Estimates for ideal, clean interfaces

Crystal, Method, Work of separation [J m⁻²]
monoclinic TaAs2(20-1) deposited on cubic Ag(111), ML-r2SCAN+rVV10, 1.81
Pnma Sn2S3(001) on P-3m1 CaCd2As2(0001), ML-r2SCAN+rVV10, 0.4